Approximate values from a learned model for possibly hypothetical materials.

[an ML model of the study of a defect (r2SCAN, against HSE06's band edges, with one trapped carrier's self-interaction removed)] Al2GeO5 in P-1, interstitial F atom (remark: further charges may be stable): defect's formation energy in mid-gap, under the growth that favours it = 4.25 eV